# Output of a DFT surrogate for possibly hypothetical materials (not simulated directly)

* Ba21Ca3I14Br2O16 (R-3m): ML-r2SCAN+rVV10 shifted to the HSE06 gap ideal solar cell efficiency for a 0.5 μm thick absorber with direct absorption only 0.0 %
* La$_2$Mn$_3$O$_9$ (Cmm2): ML-r2SCAN+U shifted to the HSE06 gap ideal solar cell efficiency for a 0.5 μm thick absorber with direct absorption only 8.5 %
* PoS2 (C2/m): ML-r2SCAN shifted to the HSE06 gap+SOC ideal solar cell efficiency for a 0.5 μm thick absorber with direct absorption only 26.4 %
* LaGdSe$_2$F$_2$ (P4mm): ML-r2SCAN shifted to the HSE06 gap ideal solar cell efficiency for a 0.5 μm thick absorber with direct absorption only 16.4 %